amorphous Zn0.78K0.22O0.89 was studied in ML-r2SCAN+rVV10 (remark: a learned potential made the glass), where its density equals 4.78 g/cm³.
Within ML-r2SCAN+rVV10, amorphous Si0.94Hf0.06O2 (remark: a learned potential made the glass) is found to have a density of 2.54 g/cm³.
amorphous Ag10Ga8Se82 was studied in ML-r2SCAN+rVV10 (remark: a learned potential made the glass), where its density equals 4.91 g/cm³.
amorphous N48Ni52 was studied in ML-DFT-r2SCAN (remark: a learned potential made the glass), where its density equals 5.80 g/cm³.
amorphous Zn0.46Ga0.36W0.18O1.54 was studied in ML-r2SCAN+rVV10 (remark: a learned potential made the glass), where its density equals 5.69 g/cm³.
amorphous Nb0.94Zr0.06O2.47 was studied in ML-r2SCAN+rVV10 (remark: a learned potential made the glass), where its density equals 4.20 g/cm³.
amorphous Co62Ge21B17 was studied in ML-DFT-r2SCAN (remark: a learned potential made the glass), where its density equals 8.24 g/cm³.
Within ML-r2SCAN+rVV10, amorphous As26Ge28N46 (remark: a learned potential made the glass) is found to have a density of 4.60 g/cm³.
amorphous Mo55Al31Ni14 was studied in ML-DFT-r2SCAN (remark: a learned potential made the glass), where its density equals 7.80 g/cm³.
amorphous B66Si17Zr11Sr6 oxide was studied in ML-r2SCAN+rVV10 (remark: a learned potential made the glass), where its density equals 2.59 g/cm³.
amorphous B8Co84Ta8 was studied in ML-DFT-r2SCAN (remark: a learned potential made the glass), where its density equals 9.81 g/cm³.
amorphous Ag69In22Al9 oxide was studied in ML-r2SCAN+rVV10 (remark: a learned potential made the glass), where its density equals 6.99 g/cm³.
Within ML-DFT-r2SCAN, amorphous Fe76Zr18Ga6 (remark: a learned potential made the glass) is found to have a density of 7.46 g/cm³.
amorphous In10Si53Te37 was studied in ML-r2SCAN+rVV10 (remark: a learned potential made the glass), where its density equals 4.26 g/cm³.
amorphous Fe56Co17Zr27 was studied in ML-DFT-r2SCAN (remark: a learned potential made the glass), where its density equals 7.50 g/cm³.
Within ML-DFT-r2SCAN, amorphous Cu74Mo17Si9 (remark: a learned potential made the glass) is found to have a density of 8.70 g/cm³.
amorphous Fe70Si12Zr18 was studied in ML-DFT-r2SCAN (remark: a learned potential made the glass), where its density equals 7.06 g/cm³.
Within ML-DFT-r2SCAN, amorphous W60B23Nb17 (remark: a learned potential made the glass) is found to have a density of 15.05 g/cm³.
Within ML-r2SCAN+rVV10, amorphous Ge0.63B0.2Ti0.09Al0.08O1.86 (remark: a learned potential made the glass) is found to have a density of 3.30 g/cm³.
Within ML-r2SCAN+rVV10, amorphous In0.59Li0.28Sn0.13O1.285 (remark: a learned potential made the glass) is found to have a density of 6.10 g/cm³.
Within ML-r2SCAN+rVV10, amorphous As7Sb36Se57 (remark: a learned potential made the glass) is found to have a density of 5.15 g/cm³.
amorphous Co74B23C3 was studied in ML-DFT-r2SCAN (remark: a learned potential made the glass), where its density equals 8.23 g/cm³.
amorphous B10Ir78Si12 was studied in ML-DFT-r2SCAN (remark: a learned potential made the glass), where its density equals 15.67 g/cm³.
amorphous Ta₀.₅Ti₀.₂₁Ga₀.₁₈Nb₀.₁₁Ox was studied in ML-r2SCAN+rVV10 (remark: a learned potential made the glass), where its density equals 6.16 g/cm³.